Estimated by a model fitted to DFT

{"formula": "cubic SrTl(111) with an orthorhombic CrB(010) overlayer", "xc": "ML-estimated r2SCAN+rVV10", "work of separation [J/m²]": 2.2}
{"formula": "cubic FeRh(100) with a hexagonal HfB2(10-11) overlayer", "xc": "ML-estimated r2SCAN+rVV10", "work of separation [J/m²]": 5.2}
{"formula": "tetragonal LaOF(001) with a tetragonal YSi2(001) overlayer", "xc": "ML-estimated r2SCAN+rVV10", "remark": "this method failed a lab check: work of separation", "work of separation [J/m²]": 1.2}
{"formula": "Ag(001) bonded to rock salt-type BaO(110)", "xc": "ML-estimated r2SCAN+rVV10", "remark": "this method failed a lab check: a work of adhesion's change between two substrates", "work of separation [J/m²]": 0.9}